Surrogate-model predictions

Q: What does estimated HSE06 give for a complex of Si replacing an O atom and a N_i interstitial in monoclinic HfO2?
A: The binding energy of the +5 complex is 2.52 eV.